# Predictions of a model fitted to DFT for known or invented materials (not calculations)

When the neutral point defect V_La in monoclinic La4Ni7 in C2/m (La-rich) is calculated with ML-r2SCAN meta-GGA, the formation energy is 2.04 eV.
When the neutral point defect V_N in cubic Zr7Nb2N9 in Fm-3m (N-rich) is calculated with ML-r2SCAN meta-GGA, the formation energy is 0.83 eV.
We ran ML-r2SCAN meta-GGA on the neutral point defect V_O in orthorhombic BaNbO3 in Pnma (O-rich) and found that its formation energy is 6.62 eV.
We ran ML-r2SCAN meta-GGA on a neutral Rh vacancy in ZnRh2Se4 in Fd-3m (Rh-rich) and found that its formation energy is 2.94 eV.
When the neutral point defect V_O in trirutile Al2TeO6 (O-rich) is calculated with ML-r2SCAN meta-GGA, the formation energy is 3.32 eV.
When the neutral point defect V_Ir in hexagonal Y2Mg18Zn5Ag6Ir15 in P-6m2 (Ir-rich) is calculated with ML-r2SCAN meta-GGA, the formation energy is 0.17 eV.
We ran ML-r²SCAN+rVV10 on the neutral point defect V_Ge in trigonal NaGeS in P-3m1 (Ge-rich) and found that its formation energy is 1.39 eV.
We ran ML-r2SCAN meta-GGA on the neutral point defect V_Ba in monoclinic Ba4Ni3C5 in C2/m (Ba-rich) and found that its formation energy is 1.97 eV.
When a neutral O vacancy in K2CrO2 in P-3m1 (O-rich) is calculated with ML-r2SCAN meta-GGA, the formation energy is 5.53 eV.
We ran ML-r2SCAN meta-GGA on the neutral point defect V_Te in monoclinic BaAgSiTe3 in Pc (Te-rich) and found that its formation energy is 1.64 eV.
When the neutral point defect V_Rb in cubic Rb2LiYCl6 in Fm-3m (Rb-rich) is calculated with ML-r²SCAN+rVV10, the formation energy is 6.16 eV.
We ran ML-r²SCAN+rVV10 on the neutral point defect V_Cd in cubic ordered CdSe0.0625S0.9375 in Im-3m (Cd-rich) and found that its formation energy is 2.89 eV.